# A fitted model's guesses for possibly hypothetical materials

| Crystal | Theory | Remark | Ideal work of separation (W_sep) [J m⁻²] |
|---|---|---|---|
| Nb2O5(110) covered by Ag(111) | ML-r2SCAN+rVV10 | this method failed a lab check | 0.74 |
| V2C(110) covered by Cu(001) | ML-r2SCAN+rVV10 | this method failed a lab check | 3.55 |
| K(110) on SrSnO3(001) (orthorhombic perovskite structure) | ML-r2SCAN+rVV10 | this method failed a lab check | 1.11 |
| CoSi2(111) covered by Sb(0001) | ML-r2SCAN+rVV10 | this method failed a lab check | 0.94 |
| CaTiO3(100) covered by Ag(111) | ML-r2SCAN+rVV10 | this method failed a lab check | 0.71 |
| MoC(10−11) covered by Ti(0001) | ML-r2SCAN+rVV10 | this method failed a lab check | 4.92 |
| VSi2(0001) covered by Au(001) | ML-r2SCAN+rVV10 | this method failed a lab check | 2.64 |
| LiF(001) covered by AgMg(110) | ML-r2SCAN+rVV10 | this method failed a lab check | 0.29 |
| 4H-type SiC(10−10) covered by Ti(0001) | ML-r2SCAN+rVV10 | this method failed a lab check | 4.73 |
| Ta-terminated Ta2AlC(0001) covered by Bi(0001) | ML-r2SCAN+rVV10 | this method failed a lab check | 1.87 |
| LaB6(111) covered by Cd(0001) | ML-r2SCAN+rVV10 | this method failed a lab check | 0.88 |
| CdF2(111) covered by Pb(111) | ML-r2SCAN+rVV10 | this method failed a lab check | 0.47 |
| Sb(0001) on N-ended Ti3AlN(001) (antiperovskite structure) | ML-r2SCAN+rVV10 | this method failed a lab check | 1.01 |
| C49-type TiSi2(001) covered by Ni(001) | ML-r2SCAN+rVV10 | this method failed a lab check | 4.65 |
| HfC(110) covered by Pd(111) | ML-r2SCAN+rVV10 | this method failed a lab check | 4.63 |
| Ag(111) on BeO(11−20) (wurtzite structure) | ML-r2SCAN+rVV10 | this method failed a lab check | 0.51 |